Neural-network predictions for real and hypothetical materials (not calculations).

monoclinic Sr₂ZnSbBr₃ in No. 6 | ML-GW (G0W0 from r2SCAN) | estimated band gap 1.95 eV
monoclinic PdCrO₄ in No. 15 | ML-hybrid DFT (HSE06) | estimated band gap 2.34 eV
CaMn(RhO3)2 in R-3c | ML-hybrid DFT (HSE06) | estimated band gap 2.15 eV
orthorhombic GaAlTeS₂ in No. 36 | ML-HSE06+D3 | estimated band gap 2.58 eV